A machine-learned model estimated all of the following values to approximate the stated functional; they are not calculations or measurements. Some random noise has been added.

The short answer is that the estimated HSE06 association energy (neutral defects, isolated defects minus complex) for the hydrogen–bismuth complex (Hᵢ–Bi_O) in hexagonal La₂O₃ (P3̄m1) is about 3.19 eV.
Estimated HSE06 complex binding energy (positive means attraction) for neutral defects for the Au_i–Na_i complex in InP (indium phosphide): 1.2 eV.
In the case of a complex of N at the As position and C at the Al position in zinc blende aluminium arsenide (F-43m, no. 216), the binding energy E<sub>b</sub> (isolated defects minus complex) for neutral pair from neutral constituents from estimated HSE06 is 0.7 eV.
Going by estimated HSE06, the binding energy (positive if they attract) (between neutral defects) for the Mg–N complex (Mg(Zn)–N(Te)) in zinc telluride (ZnTe) should be 1.10 eV.
The entry for a nearest-neighbor Wᵢ–Bi_O pair in hafnium oxide (HfO₂) (Pca2₁) records the estimated HSE06 binding energy of the complex for neutral defects (energy cost of separating the pair) as about 3.1 eV.
The binding energy E_b (neutral defects, > 0 is attractive) for a hydrogen–copper defect pair (H_Se–Cu_i) in zinc selenide, according to estimated HSE06, is 1.6 eV.
The entry for Se on the C site neighboring Cl on the C site (Se_C–Cl_C) in zincblende SiC records the estimated HSE06 binding energy Eb (isolated defects minus complex) for neutral pair from neutral constituents as 0.1 eV.
For one tantalum atom adsorbed on the sheet paired with a single W vacancy at nearest-neighbour distance in 1L-WS2 (remark: all defects neutral), estimated HSE06 gives the defect-pair binding energy as 6.9 eV.
The value we adopt for the estimated HSE06 binding energy of the complex for neutral pair from neutral constituents (> 0 is attractive) of As on O's site next to interstitial Al in rhombohedral LaAlO3 (R-3c) is 4.8 eV.
Property: binding energy (positive if they attract) (between neutral defects); system: a vacancy of C next to Y on Si's site in 4H-SiC (P63mc); estimated HSE06 value: about 4.34 eV.
Our estimated HSE06 estimate of the binding energy (drop in energy from two distant neutral defects to one neutral pair) for the first-neighbour pair formed by calcium substituting for W and an adsorbed scandium atom in 1L-WSe2 is 2.8 eV.
